A fitted model's guesses for known or invented materials (not first-principles results).

When the interface of Al0.25Ga0.75As0.8125P0.1875 with Si0.3125Ge0.6875, pseudomorphic on GaAs(110) is calculated with ML-HSE06 + spin-orbit coupling (remark: this method failed a lab check), the valence band step from Si0.3125Ge0.6875 to Al0.25Ga0.75As0.8125P0.1875 is -0.58 eV.
When WSnO2F6 (Amm2, No. 38) is calculated with ML-r²SCAN+U+rVV10, the formation energy from the elements is -2.54 eV per atom.
We ran ML-r²SCAN with hybrid band edges on the amorphous GaScO3/Ga2AsSb interface (remark: a learned potential made the glass; this method failed a lab check) and found that its conduction band offset (GaScO3 relative to Ga2AsSb) is 1.57 eV.
We ran ML-r²SCAN with HSE06 band edges on a fluorine-for-oxygen substitution in WMg3O6 (R-3, No. 148) (remark: further charges may be stable) and found that its E(+/0) - E_VBM is 3.80 eV.
When the (11-20) surface of CaScZn2In (P3m1) is calculated with ML-r²SCAN, the hydrogen adsorption energy calculated with the r²SCAN functional is -0.81 eV.
When Cu8InTlLu2 (Cmmm, No. 65) is calculated with ML-r²SCAN, the predicted band gap Eg is 0.00 eV.
We ran ML-r²SCAN on CuU2O2 (P6_3/mmc, No. 194) and found that its predicted band gap Eg is 0.00 eV.
When a Mn5Ge3(0001)/RbLuO2(0001) stack is calculated with ML-r²SCAN+rVV10 with HSE06 band edges (remark: this method failed a lab check), the n-type barrier height is 3.25 eV.